Approximate values from a learned model for materials that may not exist

When RbF (space group Fm-3m, cubic) is calculated with ML-DFT (r2SCAN), the shear modulus of elasticity is 14 GPa.